Within ML-r2SCAN+rVV10, a (101) slab of Sr4P2O (space group I4/mmm, No. 139) (from the bulk band edges) is found to have an ionization potential of 2.5 eV.
Within ML-r2SCAN+rVV10, a (001) slab of SiS2O8 (space group C2/c, No. 15) (from the bulk band edges) is found to have an ionization potential of 9.5 eV.
A (111) slab of LiTeCN (space group Pnma, No. 62) (from the bulk band edges) was studied in ML-r2SCAN, where its ionization potential equals 5.4 eV.
A (010) slab of PtBa35O36 (space group Amm2, No. 38) (from the bulk band edges) was studied in ML-r2SCAN, where its ionization potential equals 2.5 eV.
Within ML-HSE06, a (21-34) slab of In7Tl6KS14 (space group R-3, No. 148) (from the bulk band edges) is found to have an ionization potential of 5.2 eV.
Within ML-r2SCAN+rVV10, a (001) slab of Ba2STe (space group P4/nmm, No. 129) (from the bulk band edges) is found to have an ionization potential of 4.5 eV.
The (10-2) surface of SrBiCuS3 (space group P21/m) (from the bulk band edges) was studied in ML-HSE06, where its ionization potential equals 4.8 eV.
Within ML-HSE06, a (021) slab of Pb5Sr2S9 (space group C2/c, No. 15) (from the bulk band edges) is found to have an ionization potential of 5.3 eV.
Within ML-r2SCAN, a (110) slab of La2CaO4 (space group I-42d, No. 122) (from the bulk band edges) is found to have an ionization potential of 4.6 eV.
Within ML-HSE06, a (110) slab of Sn2GaCs (space group I-42d, No. 122) (from the bulk band edges) is found to have an ionization potential of 3.3 eV.
Within ML-HSE06, a (11-20) slab of Al4CdAs4Se (space group R3m, No. 160) (from the bulk band edges) is found to have an ionization potential of 5.8 eV.
Within ML-r2SCAN, a (001) slab of Ga2MnBa4S6F4 (space group Cmce, No. 64) (from the bulk band edges) is found to have an ionization potential of 5.1 eV.
The (001) surface of MnS2 (space group C2/m) (from the bulk band edges) was studied in ML-HSE06, where its ionization potential equals 6.2 eV.
Within ML-r2SCAN, a (101) slab of silver(I) bromide (space group Pm, No. 6) (from the bulk band edges) is found to have an ionization potential of 6.2 eV.
Within ML-r2SCAN, a (310) slab of U3BaK4O12 (space group Im-3m, No. 229) (from the bulk band edges) is found to have an ionization potential of 4.7 eV.
Within ML-r2SCAN+rVV10, a (100) slab of BeZnMgS3 (space group P2_1/c, No. 14) (from the bulk band edges) is found to have an ionization potential of 6.6 eV.
A (01-1) slab of FeZnO3 (space group P-1, No. 2) (from the bulk band edges) was studied in ML-r2SCAN+U, where its ionization potential equals 6.8 eV.
Within ML-r2SCAN, a (010) slab of SCrO4 (space group P-1, No. 2) (from the bulk band edges) is found to have an ionization potential of 5.6 eV.
The (010) surface of K2Mn3O7 (space group P-1) (from the bulk band edges) was studied in ML-r2SCAN, where its ionization potential equals 3.1 eV.
Within ML-HSE06, the (102) surface of HgZnSiS4 (space group I-4) (from the bulk band edges) is found to have an ionization potential of 7.2 eV.
Within ML-HSE06, the (10-1) surface of K3AlAs2S8 (space group C2/c) (from the bulk band edges) is found to have an ionization potential of 5.7 eV.
The (21-30) surface of CuH (space group P63mc) (from the bulk band edges) was studied in ML-HSE06, where its ionization potential equals 5.0 eV.
A (71-1) slab of SrBa3TeSO10 (space group C2/m, No. 12) (from the bulk band edges) was studied in ML-HSE06, where its ionization potential equals 6.1 eV.
Within ML-HSE06, a (102) slab of SnCd2GeP4 (space group I-42d, No. 122) (from the bulk band edges) is found to have an ionization potential of 5.5 eV.